# Machine-learning estimates for known or invented materials

Within ML-r2SCAN+rVV10, AgMg(110) bonded to Si<sub>3</sub>N<sub>4</sub>(10−10) (β-silicon nitride structure) (remark: this method failed a lab check) is found to have an interfacial work of separation of 2.03 J/m2.
Pd(111) on ZnF2(110) (rutile structure) was studied in ML-r2SCAN+rVV10 (remark: this method failed a lab check), where its interfacial work of separation equals 0.71 J/m2.
Cu<sub>3</sub>Au(111) bonded to MoSi<sub>2</sub>(101) (molybdenum disilicide type) was studied in ML-r2SCAN+rVV10 (remark: this method failed a lab check), where its interfacial work of separation equals 3.10 J/m2.
Within ML-r2SCAN+rVV10, Pb(001) bonded to LaScO<sub>3</sub>(001) (orthorhombic perovskite type) (remark: this method failed a lab check) is found to have an interfacial work of separation of 0.53 J/m2.
Within ML-r2SCAN+rVV10, Cr(110) on OsO2(101) (rutile structure) (remark: this method failed a lab check) is found to have an interfacial work of separation of 4.10 J/m2.
Within ML-r2SCAN+rVV10, Cu(001) on W5Si3(101) (W5Si3 structure) (remark: this method failed a lab check) is found to have an interfacial work of separation of 3.63 J/m2.
Within ML-r2SCAN+rVV10, RuAl(110) bonded to Mo<sub>2</sub>N(101) (anti-anatase type) (remark: this method failed a lab check) is found to have an interfacial work of separation of 3.83 J/m2.
Within ML-r2SCAN+rVV10, Zn(0001) bonded to GaN(11−20) (wurtzite type) (remark: this method failed a lab check) is found to have an interfacial work of separation of 1.16 J/m2.